# Properties predicted by machine learning for real and hypothetical materials (not calculations)

P42/nmc ZrO2(100) on Fm-3m Cs2PtCl6(111) | ML-r2SCAN+rVV10 with HSE06 band edges | valence band offset ΔE_v (positive if lower in the substrate) 0.95 eV
Fm-3m MgS(100) on Imma Zn2SnO4(001) [spinel (100)] | ML-r2SCAN+rVV10 with HSE06 band edges | valence band offset ΔE_v (positive if lower in the substrate) 1.13 eV